compound & symmetry & case & functional & remark & result \\
\hline
CdBe$_{2}$Se$_{3}$ & Fdd2 & H$_{i}$ & an ML model of the study of a defect (r²SCAN, against HSE06's band edges) & further charges may be stable & defect formation energy at mid-gap under the most favorable growth conditions 2.03 eV \\
YF3 & P63/m & Ti on Y's site & ML-r²SCAN with HSE06 band edges & further charges may be stable & charge-state transition level (0/-) referenced to the VBM 7.49 eV \\